Machine-learning estimates for known or invented materials (not first-principles results)

Al₂Fe₂CuS₉ in I4/m, No. 87 by ML-HSE06 hybrid DFT => high-frequency relative permittivity 11.0
TlCuAsO₄ in C2/c, No. 15, neutral arsenic vacancy defect (v_As), in the arsenic-rich limit by ML-r2SCAN meta-GGA => E_f 7.40 eV
Pt3Cr on amorphous ZrO2 by ML-r2SCAN meta-GGA (remark: a learned potential made the glass; this method failed a lab check) => effective metal work function 4.81 eV
cubic BaF₂(111) grown on zinc-blende AgI(111)A, lattice match 3 by ML-r2SCAN+rVV10 (remark: this method failed a lab check) => W_sep 0.30 J/m²